To the reader: each result here is what a machine-learned model estimates the named functional would give, not a calculation or measurement. Some random noise has been added.

For Zr_{i}–Re_{Si} in zincblende SiGe (ordered alloy), we find the ML-DFT-HSE06 complex binding energy (positive = bound) for neutral defects to be about 2.5 eV.
The ML-DFT-HSE06 prediction for the full dissociation energy (cost of separating the cluster into a vacancy and individual dopants, all neutral) of a dopant-vacancy complex of composition AsSn3V in silicon-I is about 4.5 eV.
For a system consisting of a Cl–Cu defect pair (Cl_Ge–Cu_Ge) in germanium, the ML-DFT-HSE06 association energy (neutral defects, energy released on pairing) is 1.7 eV.
The ML-DFT-HSE06 functional places the attachment energy (one extra neutral interstitial joining a neutral cluster, positive if bound) for the B4V complex in germanium (Ge) after capturing an extra molybdenum atom between lattice sites at 4.3 eV.
Question: For interstitial silver added to the vacancy-dopant cluster TeV in diamond cubic Si (Fd-3m) (remark: all defects neutral), what is the interstitial trapping energy in ML-DFT-HSE06? Answer: about 3.90 eV.
With ML-DFT-HSE06, the binding energy Eb (> 0 is attractive) for neutral defects for interstitial Hf next to interstitial O in zinc-blende SiGe (F-43m, an ordered alloy) is 1.0 eV.
